Rough figures, taken from calculations and perturbed at random.

[approximate r²SCAN] The metastable trap level E_t − E_v (2+/3+) for S on O's site next to interstitial H in beta-Ga2O3 (C2/m) is about 0.3 eV.
Question: For a C–Al defect pair (C_O–Al_Zr) in HZO (Pc, No. 7, chemically ordered alloy), what is the metastable trap level E_t − E_v (2-/-) in approximate r²SCAN? Answer: about 2.34 eV.
The metastable trap level E_t − E_v (2-/-) obtained with approximate PBE0 for La on Zr's site next to Ta on Hf's site in HfZrO4 (Pc, an ordered alloy) is about 5.3 eV.
Using approximate r²SCAN, we find that the metastable trap level E_t − E_v (4-/3-) for a Mg–Mg defect pair (Mg_Hf–Mg_Hf) in polar orthorhombic hafnia (Pca21, No. 29) (remark: Mg_Hf–Mg_Hf(-4) may not be converged) is 1.37 eV.
If you need the metastable trap level E_t − E_v (0/+) for O on As's site next to O on As's site in zinc-blende AlAs (F-43m) (remark: the host may rearrange around O_As–O_As(0)), approximate HSE06 gives 0.44 eV.
Q: What is the approximate r²SCAN metastable trap level E_t − E_v (2-/-) for a vacancy–Ta defect pair (V_Hf–Ta_Hf) in HZO (Pc, No. 7, chemically ordered alloy)? A: about 1.18 eV.
Note that the approximate r²SCAN metastable trap level E_t − E_v (0/+) for N on O's site next to a vacancy of O in HfSiO4 (I41/amd) is about 3.21 eV.
Our approximate r²SCAN estimate of the metastable trap level E_t − E_v (-/0) for a H–P defect pair (H_i–P_Si) in zircon (ZrSiO4) is 5.2 eV.
[approximate HSE06] The metastable trap level E_t − E_v (-/0) for a vacancy–F defect pair (V_La–F_O) in hexagonal lanthana (P-3m1, No. 164) (remark: the host may rearrange around F_O–v_La(0); F_O–v_La can rearrange into a lower defect) is about 2.35 eV.
Using approximate PBE0, we find that the metastable trap level E_t − E_v (3+/4+) for a Hf–C defect pair (Hf_Ga–C_O) in beta-gallium(III) oxide (C2/m, No. 12) (remark: the host may rearrange around C_O–Hf_Ga(+3)) is about 2.3 eV.
The approximate r²SCAN number for the metastable trap level E_t − E_v (3+/4+) of a C–Be defect pair (C_O–Be_Ga) in β-gallium(III) oxide (C2/m, No. 12) is 0.27 eV.
Within the approximate r²SCAN approximation, the metastable trap level E_t − E_v (0/+) for a Si–F defect pair (Si_Zr–F_O) in monoclinic zirconium dioxide (P21/c, No. 14) takes the value about 3.94 eV.
The predicted metastable trap level E_t − E_v (-/0) for a H–Y defect pair (H_i–Y_La) in A-type lanthana, using approximate r²SCAN, is 1.1 eV.
The table lists the approximate HSE06 metastable trap level E_t − E_v (3-/2-) for a vacancy–Ti defect pair (V_Hf–Ti_Hf) in hafnium orthosilicate (I41/amd, No. 141) as 2.4 eV.
